A machine-learned model estimated all of the following values to approximate the stated functional; they are not calculations or measurements. Some random noise has been added.

At the estimated r2SCAN level, the segregation energy (negative when the best interface site is more stable than a site inside the semiconductor) for the B interstitial in the interfacial region of Ti2Cu3/Si(001) (remark: an idealized interface) is -4.5 eV.
The estimated r2SCAN number for the segregation energy (negative when the best interface site is more stable than a site inside the semiconductor) of a substitutional Bi atom located at the Ge(111)/YPt3 boundary (remark: an idealized interface) is -1.2 eV.
In estimated r2SCAN, the dopant segregation energy associated with interstitial B at the interface of Si(111) with an overlayer of Mo3Ga (remark: an idealized interface) is -3.65 eV.
Method: estimated r2SCAN; property: interfacial segregation energy; structure: a substitutional C atom at the interface that Ge(001) forms with Gd3Si5 (remark: an idealized interface); value: -2.7 eV.
For the dopant segregation energy (best interface site relative to the semiconductor interior, negative if the interface is preferred) for a single Se atom replacing Si where IrGa meets SiGe(110) (remark: an idealized interface), the estimated r2SCAN value is -1.9 eV.
In the estimated r2SCAN description of the amorphous SnO2/Si(001) interface with an interstitial Ru atom (remark: an idealized interface; a learned potential made the glass), the best-site segregation energy is about -0.8 eV.
Based on estimated r2SCAN, the segregation energy (best interface site versus semiconductor bulk, negative values favour pile-up) for an interface between amorphous Zr0.8Sc0.2O1.9 and Ge(001) containing interstitial Ni (remark: an idealized interface; a learned potential made the glass) is estimated at about 0.3 eV.
When the GdSi2/Si(110) heterointerface hosting a single vanadium interstitial (remark: an idealized interface) is treated with estimated r2SCAN, the bulk-to-interface transfer energy (dopant energy at the best interface site minus that in the semiconductor) is -2.56 eV.
Estimated r2SCAN segregation energy (final minus initial energy as the dopant leaves the semiconductor interior for the best interface site) for the Cr3Si/Si(110) heterointerface hosting N on the Si sublattice (remark: an idealized interface): -3.3 eV.
According to estimated r2SCAN, the segregation energy (dopant energy at the best interface site minus that inside the semiconductor) for the Sc/SiGe(110) interface with a substitutional S atom (remark: an idealized interface) equals -4.0 eV.
The estimated r2SCAN data give the segregation energy (energy change on moving the dopant from inside the semiconductor to its most stable interface site) for an extra Al atom between lattice sites at the interface of Si(001) with an overlayer of Pd2As (remark: an idealized interface) as -2.6 eV.
We consider the Al_Ge substitutional defect sitting between the TiAl film and the Ge(111) surface (remark: an idealized interface), for which the estimated r2SCAN dopant segregation energy (best interface site relative to the semiconductor interior, negative if the interface is preferred) is about -0.5 eV.
Going by estimated r2SCAN, the interfacial segregation energy (energy at the preferred interface site, taking the semiconductor interior as zero) for interstitial Ti at the plane of contact between LaGe and Si(111) (remark: an idealized interface) should be about -0.9 eV.
For a system consisting of Ga at a site normally held by Si in the interfacial region of Mo3Ga/Si(111) (remark: an idealized interface), the estimated r2SCAN segregation energy (negative when the best interface site is more stable than a site inside the semiconductor) is -0.9 eV.
For an interstitial Mo atom at the interface that Si(001) forms with amorphous Sc0.6La0.4O1.5 (remark: an idealized interface; a learned potential made the glass), the interfacial segregation energy (energy at the preferred interface site, taking the semiconductor interior as zero) expected from estimated r2SCAN is -0.2 eV.
